Properties predicted by machine learning for known or invented materials:

| crystal | space group | case | method | remark | result |
|---|---|---|---|---|---|
| CsTiV2O7 | P21/c | - | ML-r2SCAN+U shifted to the HSE06 gap | - | maximum theoretical PV efficiency for a 0.5-micrometer-thick absorber (direct absorption only) 13.3 % |
| GdSF | No. 129 | - | ML-r2SCAN shifted to the HSE06 gap | - | predicted onset–gap separation (E_onset − E_gap) 0.490 eV |
| Ag3NbTe4 | No. 215 | - | ML-r2SCAN+rVV10 | - | Young's modulus E 28.4 GPa |
| Sr2CaS3 | No. 164 | at 300 K | ML-r2SCAN+rVV10 | - | κ_lat (c axis) 8.2 W/m·K |
| FeCo3F12 | No. 173 | - | ML-DFT-r2SCAN | - | hole effective mass along the c axis 8.7 m_0 |
| Sc3SiZn2 | No. 123 | - | ML-DFT-r2SCAN | - | width of the photon-energy range with hyperbolic dispersion 0.000 eV |
| Mg5Al3Ag4Pd3 | No. 191 | - | ML-DFT-r2SCAN | - | Im(ε) at 633 nm 16.1 |
| Au2Ga on Si(110) | - | - | ML-r2SCAN with HSE06 band edges | this method failed a lab check | Φ_Bp 0.34 eV |